Neither calculated nor measured, every value below is a machine-learned model's estimate of what the named method would find. Some random noise has been added.

The entry for a single ruthenium interstitial at the interface between TiNi₂Ga and SiGe(001) (remark: an idealized interface) records the estimated r²SCAN minimum segregation energy (interface minus semiconductor interior, at the most favourable site) as -1.86 eV.
Note that the estimated HSE06 pairing energy (neutral pair from neutral constituents, energy cost of separating the pair) for a defect pair of substitutional cobalt and a vacancy in α-Ge is about 1.2 eV.
Density functional theory with estimated HSE06 puts the E_b (isolated defects minus complex) for neutral defects for the (Mo_Ce + H_i) complex in fluorite CeO2 at 0.91 eV.
Within estimated HSE06, the complex binding energy (positive = bound) for neutral pair from neutral constituents for an O substitutional adjacent to interstitial vanadium in Si (silicon) comes to 2.3 eV.
If you need the binding energy of the complex (neutral pair from neutral constituents, positive if bound) for Sn on Ti's site next to interstitial Cu in rutile TiO2 (P42/mnm), estimated HSE06 gives 0.7 eV.
Based on estimated HSE06, the binding energy (positive if they attract) (between neutral defects) for an interstitial N atom adjacent to a missing P atom (N_i–v_P) in zinc-blende GaP (F-43m) is estimated at 4.96 eV.
The short answer is that the estimated HSE06 binding energy (positive if they attract) (between neutral defects) for substitutional P complexed with substitutional Pd in Si-I is 2.1 eV.
